Estimated by a model fitted to DFT

α-Al2O3 (space group R-3c), K_Al-V_Al pair by estimated HSE06 => defect-pair binding energy for K_Al(-1) + v_Al(-1) → K_Al–v_Al(-2) 2.48 eV
4H-SiC, Mg at a site normally held by Si next to a single Zn atom replacing C by ML-HSE06 => binding energy associated with Mg_Si(-1) + Zn_C(+1) → Mg_Si–Zn_C(0) 2.28 eV
α-quartz SiO2 (space group P3221), V_O-N_i pair by estimated HSE06 => binding energy for v_O(0) + N_i(+1) → v_O–N_i(+1) 3.95 eV
HfO2 (space group Pca21), Ni_i interstitial next to an extra, interstitial O atom by surrogate HSE06 => charge-conserving binding energy for Ni_i(0) + O_i(-2) → Ni_i–O_i(-2) 0.58 eV